At the ML-r²SCAN+rVV10 level, 92.8ZnO-3.1In2O3-4.1SnO2 glass (mol%) (remark: a learned potential made the glass) shows a formation energy of -1.56 eV/atom.